Surrogate-model predictions

ML-r2SCAN+rVV10 gives Ni3Sn4(001) with an Ag2F(01-11) overlayer a work of separation per unit area of 1.5 J/m^2.
ML-r2SCAN+rVV10 gives KPrO2(10-14) with a Ta2Se(001) overlayer (remark: this method failed a lab check: work of separation) a work of separation per unit area of 0.42 J/m^2.
ML-r2SCAN+rVV10 gives CuInSe2(110) with a Nb(110) overlayer (remark: this method failed a lab check: work of separation) a work of separation per unit area of 2.57 J/m^2.
ML-r2SCAN+rVV10 gives hexagonal MoTe2(0001) with a Ru7B3(0001) overlayer (remark: this method failed a lab check: work of separation) a work of separation per unit area of 1.74 J/m^2.
ML-r2SCAN+rVV10 gives NbSi2(10-11) with a NbGe2(10-11) overlayer a work of separation per unit area of 4.54 J/m^2.
ML-r2SCAN+rVV10 predicts that Fm-3m Al(110) on R-3 ZnPdF6(01-12) (remark: this method failed a lab check: work of separation) has a work of separation per unit area of 4.84 J/m^2.
ML-r2SCAN+rVV10 predicts that P63/mmc TiSe(10-10) on Im-3m Nb(100) has a work of separation per unit area of 2.78 J/m^2.
ML-r2SCAN+rVV10 predicts that MgF2(110) with an YCo5(10-10) overlayer (remark: this method failed a lab check: work of separation) has a work of separation per unit area of 0.87 J/m^2.